Estimates, from a fitted model

# ML-estimated static permittivity; ML-estimated enthalpy of formation [eV atom⁻¹]
barium yttrium tantalum oxide (Ba3YTa3O12): 30, -3.4
Ba3NdTa3O12: 32, -3.4
FeLiI4O12: 12, -0.73
lanthanum calcium cobalt oxide (La0.3Ca0.7CoO3): 22, -2.2
Ca2LuSe6Ta: 21, -1.7
Rb0.7Cs0.3I (Fm-3m): 5.1, -1.7
cubic SSe2 (Fm-3m, no. 225): 9, 0.01
Ce2Sn2Bi2Te9: 90, -0.73
K3Fe2As3O12: 9, -1.8
NaPrH2P2O6: 7.9, -2.4
MoNiSr2Rb2O7: 11, -2.3
barium strontium cobalt oxide (Ba1.9Sr5.1Co6O18): 17, -2.1
Ni4La6Se13: 22, -1.6
tantalum chromium oxide (Ta3CrO9): 27, -2.9
SrCd2I2N4O12: 7.1, -0.76
Sr2NiBr2O2: 9, -2.3